Surrogate-model predictions

alpha-quartz SiO2, nearest-neighbor pair of substitutional phosphorus on the silicon sublattice and substitutional germanium on the silicon sublattice
functional: ML-estimated HSE06
remark: shallow levels aren't counted
(+1/-1) level measured from the valence band maximum: 5.52 eV

2H-WS2, As on W's site next to P on W's site
functional: surrogate HSE06
remark: shallow levels aren't counted
transition level above valence band (0/-1): 0.35 eV

zircon (ZrSiO4), H atom at an interstitial site beside C on the Si site
functional: surrogate HSE06
remark: shallow levels aren't counted
+1/-1 level, VBM-referenced: 4.56 eV

sapphire (Al2O3), substitutional Fe on the Al sublattice paired with a Mg_Al substitution
functional: estimated HSE06
remark: shallow levels aren't counted
transition level above valence band (0/-1): 1.68 eV

wurtzite GaN, one Na atom in place of a host Ga atom as a nearest neighbour of Ca on the Ga sublattice
functional: ML-estimated HSE06
remark: shallow levels aren't counted
(0/-1) level measured from the valence band maximum: 1 eV

bixbyite Y2O3, vacancy on the Y sublattice in the first coordination shell of an extra Fe atom between lattice sites
functional: ML-predicted HSE06
remark: shallow levels aren't counted
transition level above valence band (0/-1): 2.06 eV

HfO2 in Pca21, nearest-neighbor pair of an extra, interstitial O atom and Nb substituting for Hf
functional: ML-predicted HSE06
remark: shallow levels aren't counted
thermodynamic -3/-4 level above the valence band: 5.77 eV

wurtzite BeO, Y_Be substitutional defect paired with S at a site normally held by O at nearest-neighbour distance
functional: estimated HSE06
remark: shallow levels aren't counted
E(+3/+2) − E_VBM: 0.67 eV

silicon, P on Si's site next to interstitial Li
functional: ML-predicted HSE06
remark: shallow levels aren't counted
thermodynamic +2/0 level above the valence band: 0.87 eV

4H-SiC, Sc_Si-N_i pair
functional: estimated HSE06
remark: shallow levels aren't counted
thermodynamic charge transition level (+1/0) from the valence band: 0.62 eV

HfZrO4 in Pc, nearest-neighbour pair of the O-on-Zr substitution and Sr at a site normally held by Hf, an ordered alloy
functional: surrogate HSE06
remark: shallow levels aren't counted
ε(-3/-4) above the valence band maximum: 3.56 eV

bixbyite In2O3, single B atom replacing In with the Ni-on-In substitution as its nearest neighbour
functional: ML-predicted HSE06
remark: shallow levels aren't counted
ε(+2/+1) − E_V: 0.56 eV

beta-Si3N4, N vacancy paired with a Be interstitial
functional: ML-HSE06
remark: shallow levels aren't counted
transition level above valence band (+1/-1): 3.86 eV

hexagonal La2O3 in P-3m1, Cl occupying one O site as a nearest neighbour of one As atom in place of a host O atom
functional: surrogate HSE06
remark: shallow levels aren't counted
ε(+1/0) − E_V: 2.59 eV

3C-GaP, nearest-neighbor pair of interstitial Co and Be on the Ga site
functional: ML-predicted HSE06
remark: shallow levels aren't counted
transition level above valence band (0/-1): 2.22 eV

BN in F-43m, nearest-neighbour configuration of one F atom in place of a host N atom and Y substituting for B
functional: surrogate HSE06
remark: shallow levels aren't counted
thermodynamic charge transition level (-1/-2) from the valence band: 5.26 eV

monoclinic ZrO2, nearest-neighbour pair of the Zr_i defect and substitutional Al on the Zr site
functional: estimated HSE06
remark: shallow levels aren't counted
position of the +2/+1 level above the VBM: 3.58 eV

hafnium silicate in #141, Zr substituting for Si next to the vanadium interstitial
functional: ML-predicted HSE06 hybrid DFT
remark: shallow levels aren't counted
(3+/2+) triple donor level above the valence band: 2.36 eV

cubic Sc2O3 in Ia-3, H at an interstitial site paired with the Na interstitial at nearest-neighbour distance
functional: ML-estimated HSE06
remark: shallow levels aren't counted
ε(+2/0) above the valence band maximum: 3.47 eV

zinc-blende ZnS in F-43m, Ni occupying one Zn site as a nearest neighbour of Ag occupying one Zn site
functional: ML-HSE06
remark: shallow levels aren't counted
-1/-2 level, VBM-referenced: 2.73 eV

wurtzite ZnO, substitutional Ba on the Zn site adjacent to a single N interstitial
functional: estimated HSE06
remark: shallow levels aren't counted
transition level above valence band (+2/+1): 0.48 eV

β-Ga2O3, nearest-neighbour pair of the Co interstitial and N substituting for O
functional: estimated HSE06
remark: shallow levels aren't counted
(+4/+3) level measured from the valence band maximum: 0.51 eV

germanium, F occupying one Ge site next to the P_Ge substitutional defect
functional: ML-predicted HSE06
remark: shallow levels aren't counted
thermodynamic 0/-1 level above the valence band: 0.68 eV

SiGe, ordered as zinc blende (the real alloy is random), complex of substitutional ruthenium on the germanium sublattice and a silicon interstitial
functional: ML-estimated HSE06
remark: shallow levels aren't counted
+1/0 thermodynamic level (from VBM): 0.53 eV